Machine-learning estimates, not calculations

* HfZrO4 (space group No. 7), scandium-on-hafnium substitution neighboring a sodium-on-hafnium substitution, ordered alloy phase: surrogate hybrid DFT (HSE06) (remark: shallow levels aren't counted) (-/0) charge transition level above the VBM 1.03 eV
* cubic Sc2O3 (space group Ia-3), F on O's site next to Ti on Sc's site: surrogate hybrid DFT (HSE06) (remark: shallow levels aren't counted) (+/2+) charge transition level above the VBM 3.63 eV
* GaN, fluorine interstitial neighboring a carbon-on-gallium substitution: estimated hybrid DFT (HSE06) (remark: shallow levels aren't counted) (+/2+) charge transition level above the VBM 0.46 eV
* α-quartz SiO2 (space group P3221), Se on O's site next to interstitial Na: ML-estimated hybrid DFT (HSE06) (remark: shallow levels aren't counted) (-/+) charge transition level above the VBM 6.19 eV
* GaSb, gallium vacancy neighboring a barium-on-gallium substitution: ML-predicted hybrid DFT (HSE06) (remark: shallow levels aren't counted) (2-/-) charge transition level above the VBM 0.19 eV
* monoclinic ZrO2 (space group P21/c), F on O's site next to Mn on Zr's site: estimated hybrid DFT (HSE06) (remark: shallow levels aren't counted) (-/0) charge transition level above the VBM 2.58 eV
* β-Si3N4 (space group P63/m), Na on Si's site next to interstitial O: ML-hybrid DFT (HSE06) (remark: shallow levels aren't counted) (5-/3-) charge transition level above the VBM 3.9 eV
* tungstenite (WS2) (space group No. 194), antisite tungsten on the sulfur sublattice neighboring a molybdenum-on-tungsten substitution: ML-predicted hybrid DFT (HSE06) (remark: shallow levels aren't counted) (-/0) charge transition level above the VBM 1.13 eV
* baddeleyite-type HfO2, chromium interstitial neighboring a hafnium vacancy: ML-hybrid DFT (HSE06) (remark: shallow levels aren't counted) (+/2+) charge transition level above the VBM 1.68 eV
* GaAs, niobium-on-gallium substitution neighboring an aluminum-on-gallium substitution: estimated hybrid DFT (HSE06) (remark: shallow levels aren't counted) (+/2+) charge transition level above the VBM 0.38 eV
* Si, nickel interstitial neighboring substitutional silver: ML-predicted hybrid DFT (HSE06) (remark: shallow levels aren't counted) (-/0) charge transition level above the VBM 0.69 eV
* sinoite (Si2N2O), nitrogen interstitial neighboring a beryllium-on-silicon substitution: ML-estimated hybrid DFT (HSE06) (remark: shallow levels aren't counted) (3-/2-) charge transition level above the VBM 4.88 eV
* ZrSiO4 (space group No. 141), titanium-on-zirconium substitution neighboring an indium-on-silicon substitution: estimated hybrid DFT (HSE06) (remark: shallow levels aren't counted) (2-/-) charge transition level above the VBM 4.39 eV
* corundum (Al2O3), copper interstitial neighboring a strontium-on-aluminum substitution: ML-predicted hybrid DFT (HSE06) (remark: shallow levels aren't counted) (2-/0) charge transition level above the VBM 7.43 eV
* 4H-SiC (space group P63mc), B on C's site next to N on Si's site: ML-hybrid DFT (HSE06) (remark: shallow levels aren't counted) (0/+) charge transition level above the VBM 0.22 eV
* ceria (CeO2) (space group No. 225), zirconium-on-cerium substitution neighboring a rhenium-on-cerium substitution: ML-predicted hybrid DFT (HSE06) (remark: shallow levels aren't counted) (2+/3+) charge transition level above the VBM 2.48 eV